Surrogate-model predictions

Q: What does ML-predicted HSE06 give for nitrogen substituting for oxygen complexed with an interstitial chromium atom in polar orthorhombic HfO2 (Pca2_1, No. 29)?
A: The binding energy (positive if they attract) (N_O(-1) + Cr_i(+2) → N_O–Cr_i(+1)) is 1.17 eV.

Task: estimate the ML-estimated HSE06 result for interstitial Fe next to interstitial Mn in diamond cubic Si (Fd-3m).
Answer: binding energy (positive if they attract) (Fermi level at mid-gap) 0.46 eV